ML-r2SCAN meta-GGA predicts that cubic Al2Sn2O7 in Fd-3m, #227 has a frequency of the most intense IR-active phonon of 454 cm-1.